Machine-learning estimates, not calculations

formula, method, remark, interfacial work of separation [J m-2]
cubic YPd₃(111) covered by α2-Ti₃Al(0001), surrogate r2SCAN+rVV10, -, 3.9
hexagonal Li₃P(10-10) covered by fcc Pt(111), surrogate r2SCAN+rVV10, this method failed a lab check: work of separation, 2.1
trigonal BaSb₂O₆(10-11) covered by α-BiNbO₄(010), surrogate r2SCAN+rVV10, -, 0.3
Pm-3m RuAl(100) on Fm-3m Ir(100), surrogate r2SCAN+rVV10, -, 5.4